Estimates, from a fitted model

For each compound: ML-estimated volume modulus [GPa]; ML-estimated modulus of rigidity [GPa]
Sr0.94Mn1.4Te0.6O6: 93, 44
Al0.768Ga0.032Co6.32W0.88: 209, 100
Tl₁.₅₁Cd₀.₄₉Mn₂O₇ (thallium cadmium manganese oxide) (Fd-3m, No. 227): 202, 67
Na2BaMn(NO4)2 (P-3m1): 44.9, 21
Si₃B₂O₉: 65, 58
Pd₂Mo₃C (palladium molybdenum carbide): 289, 100
Zn₄C (zinc carbide): 94, 41
Na2Ca2S3O12: 47.1, 25